Within ML-r2SCAN meta-GGA, hexagonal BaW3S3 in P6_3/m, hexagonal is found to have a ΔH_f of -0.96 eV per atom.
Within ML-r2SCAN with HSE06 band edges, a VRh/InP (001) Schottky contact (remark: this method failed a lab check) is found to have a Φ_Bn of 0.37 eV.
amorphous As36Ti64 was studied in an ML model of a learned potential, where its specific mass equals 4.00 g/cm^3.
rhombohedral BaSc2O(InO3)2 in R32, rhombohedral was studied in ML-r2SCAN meta-GGA, where its hole eff. mass equals 4.8 m_e.
Sr0.5Ca0.5Hf0.75Sn0.25O3/SrHfO3 on SrZr0.75Ti0.25O3(001) was studied in an ML model of a dielectric-dependent hybrid + SOC (remark: this method failed a lab check), where its conduction band lineup (SrHfO3 measured from Sr0.5Ca0.5Hf0.75Sn0.25O3) equals -0.16 eV.
Within ML-r2SCAN meta-GGA, the (110) tetragonal Mg2GeS4 surface in I-4, tetragonal is found to have a surface energy per unit area of 0.62 J/m^2.
triclinic Cs12Zr2PbO12 in P-1, triclinic was studied in ML-r2SCAN meta-GGA, where its static dielectric constant ε_0 equals 11.1.
orthorhombic SrZn2Co2Pd8 in Cmmm, orthorhombic was studied in ML-r2SCAN meta-GGA, where its ΔH_f equals -0.30 eV per atom.
Fm-3m CaF2(111) on P63/mmc Ti2AlC(0001) was studied in ML-r2SCAN+rVV10 (remark: this method failed a lab check), where its work of separation equals 1.41 J/m^2.
Within ML-HSE06 + SOC, In0.5Ga0.5Sb/In0.6875Al0.125Ga0.1875As on In0.6875Ga0.3125Sb(001) (remark: this method failed a lab check) is found to have a valence band lineup (In0.5Ga0.5Sb measured from In0.6875Al0.125Ga0.1875As) of 0.27 eV.
Within ML-r2SCAN+rVV10, triclinic Ni2O(TeO4)2·9H2O in P1, triclinic is found to have a ΔH_f of -1.07 eV per atom.
the (100) monoclinic MgC6O4N6H4 surface in C2/m, monoclinic was studied in ML-r2SCAN+rVV10, where its surface energy per unit area equals 0.20 J/m^2.
Within ML-r2SCAN+rVV10, monolayer MoSSe (S side down) on VTe2 is found to have an unrelaxed separation energy per unit area of 0.30 J/m^2.
AgMg2AlS4 in Pmn21 (temperature: 300) was studied in ML-r2SCAN+rVV10, where its lattice contribution to the thermal conductivity at 300 K (directional average, single isotope per element, r2SCAN + BTE) equals 2.69 W/m·K.
triclinic NaBNH5 in P1, triclinic was studied in ML-r2SCAN+rVV10, where its hole eff. mass equals 2.71 m_e.
Within ML-r2SCAN meta-GGA, the (101) tetragonal Ag7SnSi2 surface in I4/mmm, tetragonal is found to have an electron work function of 4.34 eV.